Surrogate-model predictions

GaAs(110) (F-43m) deposited on BaMoO4(001) (I4_1/a) by ML-predicted r2SCAN+rVV10 -> ideal work of separation 0.56 J m-2
Fm-3m K2O(111) on F-43m ZnTe(111)A by ML-predicted r2SCAN+rVV10 -> ideal work of separation 0.83 J m-2
LuRh2(111) (Fd-3m) deposited on ZrTe(10-10) (P-6m2) by ML-predicted r2SCAN+rVV10 -> ideal work of separation 1.79 J m-2
P-31c Ti6O(0001) on Pm-3m TiRu(110) by ML-predicted r2SCAN+rVV10 -> ideal work of separation 4.83 J m-2
MoC(10-11) (P-6m2) deposited on Ag3Sn(100) (Pmmn) by ML-predicted r2SCAN+rVV10 -> ideal work of separation 2.42 J m-2
Ta3Al2C(110) (P4_132) deposited on HfO2(10-1) (P2_1/c) by ML-predicted r2SCAN+rVV10 (remark: this method failed a lab check: work of separation) -> ideal work of separation 2.3 J m-2
Ni3P(110) (I-4) deposited on SrTiO3(100) (Pm-3m) by ML-predicted r2SCAN+rVV10 (remark: this method failed a lab check: work of separation) -> ideal work of separation 1.29 J m-2
P63/mmc PtSb(10-10) on P63/mmc Hf(0001) by ML-predicted r2SCAN+rVV10 -> ideal work of separation 3.29 J m-2
PdSb2(111) (Pa-3) deposited on InTe(111) (Fm-3m) by ML-predicted r2SCAN+rVV10 -> ideal work of separation 1.69 J m-2
P6/mmm AlB2(10-12) on I-42m Cu2CdSiTe4(110) by ML-predicted r2SCAN+rVV10 (remark: this method failed a lab check: work of separation) -> ideal work of separation 1.08 J m-2
V3Sn(110) (Pm-3n) deposited on PtGe2(110) (Pnnm) by ML-predicted r2SCAN+rVV10 -> ideal work of separation 4.45 J m-2
Pm-3m ZrRh3(110) on Pnma YFeO3(001) by ML-predicted r2SCAN+rVV10 (remark: this method failed a lab check: work of separation) -> ideal work of separation 2.73 J m-2
LiTl(110) (Pm-3m) deposited on W(100) (Pm-3n) by ML-predicted r2SCAN+rVV10 -> ideal work of separation 2.52 J m-2
Pb(111) (Fm-3m) deposited on BaAg2(011) (Imma) by ML-predicted r2SCAN+rVV10 -> ideal work of separation 1.07 J m-2
NbTe2(10-1) (C2/m) deposited on BaSiF6(10-10) (R-3m) by ML-predicted r2SCAN+rVV10 (remark: this method failed a lab check: work of separation) -> ideal work of separation 0.22 J m-2
Fe3Al2Si4(021) (Cmcm) deposited on Ru(0001) (P6_3/mmc) by ML-predicted r2SCAN+rVV10 -> ideal work of separation 4.81 J m-2